Formula	Symmetry	Functional	Result
Ba2Y3Al3Ga9Sn	Amm2	ML-r2SCAN	elastic stiffness C44 37.8 GPa
La2Rh2Al3	C2/m, No. 12	ML-r2SCAN	θ_D 285 K